| crystal | space group | system | functional | surface energy [J/m²] |
|---|---|---|---|---|
| orthorhombic barium cobalt nickel germanide Ba$_2$CoNiGe$_2$(001) surface | Pnnm | - | ML-RPBE | 0.24 |
| orthorhombic Ca$_2$Zn$_3$Ga intermetallic | Fmmm | (011)-oriented surface | ML-r²SCAN | 0.88 |
| RbIn2SbSe2 | P-4m2 | (001) surface | ML-r²SCAN+rVV10 | 0.34 |
| orthorhombic KAu$_3$Sn$_3$ intermetallic | Pmmn | (001)-oriented surface | ML-r²SCAN | 0.47 |